# Approximate values from a learned model for real and hypothetical materials

Calculations on the In0.125Al0.875N/In0.0625Al0.8125Ga0.125N interface, pseudomorphic on ZnO(0001) with ML-HSE06 with spin–orbit coupling (remark: this method failed a lab check) yield an electron barrier from the first layer into the second of 0.13 eV.